amorphous Fe61Al11Co22Mg6 / ML-r2SCAN meta-GGA (remark: a learned potential made the glass) / energy of formation 0.01 eV atom⁻¹
amorphous Si61B39 / ML-r2SCAN meta-GGA (remark: a learned potential made the glass) / energy of formation 0.24 eV atom⁻¹
amorphous Mg57Ba24Y19 oxide / ML-r2SCAN+rVV10 (remark: a learned potential made the glass) / energy of formation -3.06 eV atom⁻¹
non-crystalline (La₂O₃)₀.₅₂(Nb₂O₅)₀.₄₈ / ML-r2SCAN+rVV10 (remark: a learned potential made the glass) / energy of formation -3.38 eV atom⁻¹
non-crystalline Si₀.₇₉Al₀.₁₃Ca₀.₀₈O₁.₄₁₉N₀.₂₉₁ / ML-r2SCAN+rVV10 (remark: a learned potential made the glass) / energy of formation -2.65 eV atom⁻¹
a-Fe₆₃Zr₂₁B₁₆ (at.%) / ML-r2SCAN meta-GGA (remark: a learned potential made the glass) / energy of formation -0.02 eV atom⁻¹
non-crystalline (TiO₂)₀.₄₈(HfO₂)₀.₃₇₇(La₂O₃)₀.₁₄₃ / ML-r2SCAN+rVV10 (remark: a learned potential made the glass) / energy of formation -3.61 eV atom⁻¹
non-crystalline (ZnO)₀.₄₄(WO₃)₀.₂₂(SiO₂)₀.₁₉(SnO₂)₀.₁₅ / ML-r2SCAN+rVV10 (remark: a learned potential made the glass) / energy of formation -2.09 eV atom⁻¹
non-crystalline Si₀.₇Al₀.₂₁Y₀.₀₉O₁.₁₂₆N₀.₄₈₃ / ML-r2SCAN+rVV10 (remark: a learned potential made the glass) / energy of formation -2.46 eV atom⁻¹
amorphous Co77Zr17Hf6 / ML-r2SCAN meta-GGA (remark: a learned potential made the glass) / energy of formation -0.05 eV atom⁻¹
amorphous S oxynitride with 9% N / ML-r2SCAN+rVV10 (remark: a learned potential made the glass) / energy of formation -1.54 eV atom⁻¹
amorphous La87Hf13 oxynitride with 8% N / ML-r2SCAN+rVV10 (remark: a learned potential made the glass) / energy of formation -3.50 eV atom⁻¹
non-crystalline (In₂O₃)₀.₅₃₂(ZnO)₀.₄₁₃(Al₂O₃)₀.₀₅₆ / ML-r2SCAN+rVV10 (remark: a learned potential made the glass) / energy of formation -1.83 eV atom⁻¹
amorphous Si80Ti18Al2 oxide / ML-r2SCAN+rVV10 (remark: a learned potential made the glass) / energy of formation -3.02 eV atom⁻¹
non-crystalline Hf₀.₅₈Al₀.₂₅Zr₀.₁₂La₀.₀₅O₀.₉₂₅N₀.₆₁₇ / ML-r2SCAN+rVV10 (remark: a learned potential made the glass) / energy of formation -2.77 eV atom⁻¹
amorphous Mn71Si16Te13 oxide / ML-r2SCAN+rVV10 (remark: a learned potential made the glass) / energy of formation -1.84 eV atom⁻¹
non-crystalline Si₉₂C₅N₃ (ρ = 2.272 g/cm³) / ML-r2SCAN+rVV10 (remark: a learned potential made the glass) / energy of formation 0.24 eV atom⁻¹
amorphous Hf36Ge33W31 oxide / ML-r2SCAN+rVV10 (remark: a learned potential made the glass) / energy of formation -2.53 eV atom⁻¹
non-crystalline (Nb₂O₅)₀.₃₈(Al₂O₃)₀.₃₆(Y₂O₃)₀.₂₆ / ML-r2SCAN+rVV10 (remark: a learned potential made the glass) / energy of formation -3.25 eV atom⁻¹
non-crystalline (HfO₂)₀.₇₅(Ta₂O₅)₀.₂₅ / ML-r2SCAN+rVV10 (remark: a learned potential made the glass) / energy of formation -3.44 eV atom⁻¹
a-Zr₆₅Cu₁₆W₁₄Al₅ (at.%) / ML-r2SCAN meta-GGA (remark: a learned potential made the glass) / energy of formation 0.07 eV atom⁻¹
a-Fe₆₂Co₁₈Ta₁₄Mo₆ (at.%) / ML-r2SCAN meta-GGA (remark: a learned potential made the glass) / energy of formation 0.14 eV atom⁻¹
non-crystalline Ba₂₆As₅Se₆₉ (at.%) / ML-r2SCAN+rVV10 (remark: a learned potential made the glass) / energy of formation -0.87 eV atom⁻¹
non-crystalline (WO₃)₀.₉₅₃(Y₂O₃)₀.₀₄₇ / ML-r2SCAN+rVV10 (remark: a learned potential made the glass) / energy of formation -2.34 eV atom⁻¹
melt-quenched amorphous Hf₀.₇₉Y₀.₁₃Al₀.₀₈O₁.₈₉₅ / ML-r2SCAN+rVV10 (remark: a learned potential made the glass) / energy of formation -3.73 eV atom⁻¹
non-crystalline Si₆₀Zr₄₀ (ρ = 2.252 g/cm³) / ML-r2SCAN+rVV10 (remark: a learned potential made the glass) / energy of formation -0.38 eV atom⁻¹
non-crystalline Zn₅₃Se₄₇ (at.%) / ML-r2SCAN+rVV10 (remark: a learned potential made the glass) / energy of formation -0.67 eV atom⁻¹
non-crystalline (WO₃)₀.₅₃(MgO)₀.₂₇(GeO₂)₀.₂ / ML-r2SCAN+rVV10 (remark: a learned potential made the glass) / energy of formation -2.31 eV atom⁻¹
non-crystalline (SiO₂)₀.₆₁(WO₃)₀.₃₂(ZrO₂)₀.₀₇ / ML-r2SCAN+rVV10 (remark: a learned potential made the glass) / energy of formation -2.68 eV atom⁻¹
non-crystalline (TiO₂)₀.₅(Y₂O₃)₀.₂₅(SiO₂)₀.₂₅ / ML-r2SCAN+rVV10 (remark: a learned potential made the glass) / energy of formation -3.50 eV atom⁻¹
non-crystalline (Al₂O₃)₀.₄₁₇(Li₂O)₀.₂(SiO₂)₀.₂₆₁(P₂O₅)₀.₁₂₂ / ML-r2SCAN+rVV10 (remark: a learned potential made the glass) / energy of formation -2.94 eV atom⁻¹
non-crystalline (HfO₂)₀.₆₇(La₂O₃)₀.₁₃₆(ZrO₂)₀.₁₁₄(SiO₂)₀.₀₈ / ML-r2SCAN+rVV10 (remark: a learned potential made the glass) / energy of formation -3.71 eV atom⁻¹